Learned estimates of DFT results for possibly hypothetical materials (not calculations):

Crystal	Space group	Functional	Elastic constant (C13) [GPa]
Ca2 Cu1 I1 O2	P2_1/m	ML-r²SCAN+rVV10	29
ordered CaIn0.5Al1.5	P6_3/mmc	ML-r2SCAN meta-GGA	31
B4 Fe1 Sr1	Pbam	ML-r2SCAN meta-GGA	56
CoRh6Ti	P4/mmm	ML-r2SCAN meta-GGA	200